Machine-learning estimates, not calculations

Task: estimate the ML-estimated r2SCAN+rVV10 result for Rh(100) deposited on AgYTe2(001) (remark: this method failed a lab check: work of separation).
Answer: separation work 2.38 J m⁻²

Task: estimate the ML-estimated r2SCAN+rVV10 result for ZrSe2(0001) deposited on RbHoO2(10-11).
Answer: separation work 0.33 J m⁻²

Q: What does ML-estimated r2SCAN+rVV10 give for Al(100) deposited on Mo2GaC(10-10)?
A: The separation work is 2.13 J m⁻².

Q: What does ML-estimated r2SCAN+rVV10 give for Li(110) on a Ti-terminated Ti2SnC(0001) substrate (remark: this method has passed no lab check, and failed one on pairs that react)?
A: The ideal work of separation (W_sep) is 2.04 J m⁻².

Task: estimate the ML-estimated r2SCAN+rVV10 result for PtCoO2(01-12) deposited on GaAs(110) (remark: this method failed a lab check: work of separation).
Answer: separation work 0.99 J m⁻²

Task: estimate the ML-estimated r2SCAN+rVV10 result for Sb(0001) on PtSi(111) (MnP structure) (remark: this method has passed no lab check, and failed one on pairs that react).
Answer: ideal work of separation (W_sep) 1.05 J m⁻²

Task: estimate the ML-estimated r2SCAN+rVV10 result for Mo2B(211) deposited on WC(10-11).
Answer: separation work 5.22 J m⁻²

Task: estimate the ML-estimated r2SCAN+rVV10 result for Cr3Si(100) deposited on Ho(10-10).
Answer: separation work 3.57 J m⁻²